Wherever a method is named below, the value is a machine-learned estimate of what it would give, not a calculation or measurement. Some random noise has been added.

Applied to a single Hf interstitial with one Na atom in an interstitial position as its nearest neighbour in germanium, ML-predicted HSE06 gives the pair stabilization energy (energy saved by combining two neutral defects into a neutral complex) as about 1.3 eV.
The table lists the ML-predicted HSE06 pairing energy (isolated neutral defects minus neutral pair, positive if bound) for an extra Li atom between lattice sites and Mn occupying one Ge site in adjacent positions in the Ge (Fd-3m) lattice as 1.4 eV.
The stepwise interstitial binding energy for the Na interstitial attached to a vacancy decorated with three Al on adjacent substitutional sites in Ge (remark: all defects neutral), according to ML-predicted HSE06, is 1.1 eV.
The neutral-interstitial binding energy for silicon containing the Pt_i defect attached to a complex of one vacancy and two Sn on adjoining lattice sites, according to ML-predicted HSE06, is 3.3 eV.
Note that the ML-predicted HSE06 binding energy for a single La atom replacing Ge with one Au atom in an interstitial position as its nearest neighbour in germanium (remark: all defects neutral) is 2.1 eV.
Note that the ML-predicted HSE06 total binding energy (neutral cluster relative to all its separate neutral parts, positive if bound) for a dopant-vacancy complex of composition MgB3V in Si (Fd-3m) is 3.7 eV.
For the Zr_i defect attached to a vacancy decorated with two C on adjacent substitutional sites in Ge, we find the ML-predicted HSE06 neutral-interstitial binding energy to be about 5.2 eV.
